Machine-learning estimates, not calculations

With ML-estimated HSE06, we obtain for Pd substituting for Si beside substitutional In on the Si sublattice in silicon (remark: shallow levels aren't counted) a thermodynamic charge transition level (+1/0) from the valence band of 0.45 eV.
With surrogate HSE06, we obtain for Ti on the Zn sublattice directly beside Sr occupying one Zn site in wurtzite ZnO (remark: shallow levels aren't counted) a +2/+1 charge-state transition energy above the VBM of 2.37 eV.